Neural-network predictions for real and hypothetical materials

[an ML model of a learned potential] a-Si0.82Mg0.18O1.23N0.39: density = 2.56 g/cm³